Within ML-r2SCAN+U, the (01-3) surface plane of triclinic K₂Mn(SeO₄)₂·2H₂O (P-1) is found to have an ionization energy of 5.8 eV.
The dilute limit of Ba doping in rhombohedral bismuth (Bi) (R-3m) was studied in ML-r2SCAN+rVV10, where its heat of solution from its element equals -1.3 eV.